Calculated results with some random noise added

We ran approximate HSE06 on the +1 state of Br atom at an interstitial site in SiC (space group F-43m) (3C) (remark: r2SCAN's barrier changed by -0.31 eV from the smaller supercell to the larger, so it may not be converged in the cell's size; In r2SCAN a form with the displaced host atom further from the guest, or the host further rearranged, lies up to 0.4 eV below the lowest compact form) and found that its migration energy (in all three dimensions) is 1.23 eV.